compound; theory; remark; predicted gap with tail states [eV]
amorphous Sr49As37Ti14 oxide; ML-r2SCAN; a learned potential made the glass; 3.59